| Formula | Method | Remark | Ideal work of separation [J/m²] |
|---|---|---|---|
| Be(0001) on LaScO3(010) (orthorhombic perovskite structure) | ML-r2SCAN+rVV10 | this method failed a lab check | 1.45 |
| palladium(111)/vanadium monoboride (101) | ML-r2SCAN+rVV10 | this method failed a lab check | 4.32 |
| scandium trialuminide (111)/calcium fluoride (110) | ML-r2SCAN+rVV10 | this method failed a lab check | 0.57 |
| Zr(0001) on NaTaO3(001) (orthorhombic perovskite structure) | ML-r2SCAN+rVV10 | this method failed a lab check | 2.33 |